Estimates for ideal, clean interfaces

formula & method & work of interfacial separation [J m⁻²] \\
\hline
Fm-3m Li2S(111) on P-31m SrSb2O6(11-20) & surrogate r2SCAN+rVV10 & 0.7 \\
hexagonal Ru2B3(10-10)/hexagonal Hf2S(0001) interface & surrogate r2SCAN+rVV10 & 5.5 \\
cubic YMg(100)/orthorhombic Ag3Sn(001) interface & surrogate r2SCAN+rVV10 & 2.4 \\
MgCu2-type ZrW2(110)/cubic MgAu(100) interface & surrogate r2SCAN+rVV10 & 3.5 \\